ML estimates for known or invented materials (not first-principles results):

When Zr2SbC2 (space group R-3m) is calculated with ML-r2SCAN+rVV10, the Poisson ratio is 0.30.

We ran ML-r2SCAN+rVV10 on Ga3CuAs4Pd4 (space group R3) and found that its Poisson ratio is 0.37.

When CdSe (space group P42/m) is calculated with ML-r²SCAN, the Poisson ratio is 0.39.

We ran ML-r²SCAN on Sc3Au2Al4 (space group P-6) and found that its Poisson ratio is 0.27.

When LaGdO3 (space group Pnma) is calculated with ML-r²SCAN, the Poisson ratio is 0.31.

When BiYNi4 (space group F-43m) is calculated with ML-r²SCAN, the Poisson ratio is 0.35.

When Sc3PdZn2 (space group P-3m1) is calculated with ML-r²SCAN, the Poisson ratio is 0.30.

We ran ML-r²SCAN on ScHf3Os4 (space group Im-3m) and found that its Poisson ratio is 0.27.

We ran ML-r2SCAN+U on PaCu3Mn4O12 (space group Im-3) and found that its Poisson ratio is 0.32.

We ran ML-r²SCAN on Si3GeIr8O24 (space group Pbcn) and found that its Poisson ratio is 0.30.

We ran ML-r²SCAN on ThMn2PC (space group Cmcm) and found that its Poisson ratio is 0.22.

We ran ML-r²SCAN on Ti3Pd4In2 (space group P312) and found that its Poisson ratio is 0.39.

When Cs2Sm4In2Se5O11F6 (space group P-1) is calculated with ML-r²SCAN, the Poisson ratio is 0.27.

We ran ML-r2SCAN+U on Ca2Mn10Cu3NiO18 (space group P21) and found that its Poisson ratio is 0.33.

When LuScO3 (space group P63cm) is calculated with ML-r²SCAN, the Poisson ratio is 0.30.

We ran ML-r2SCAN+rVV10 on Ge2Te4PbAu2Se2 (space group P1) and found that its Poisson ratio is 0.30.

When GaCoCuGe3Pt2 (space group P4/mmm) is calculated with ML-r²SCAN, the Poisson ratio is 0.37.

We ran ML-r²SCAN on LaGeTaO6 (space group P312) and found that its Poisson ratio is 0.33.

We ran ML-r2SCAN+U on C13H22O (space group P21) and found that its Poisson ratio is 0.27.

We ran ML-r2SCAN+rVV10 on GaS4 (space group P4/mcc) and found that its Poisson ratio is 0.24.

When MnRhGa (space group P-6m2) is calculated with ML-r²SCAN, the Poisson ratio is 0.33.

We ran ML-r²SCAN on V2TaSi6 (space group C222) and found that its Poisson ratio is 0.17.

When ZrPd2 (space group Fd-3m) is calculated with ML-r²SCAN, the Poisson ratio is 0.34.

We ran ML-r²SCAN on La3Ce2Zn4InRh2 (space group Fmmm) and found that its Poisson ratio is 0.34.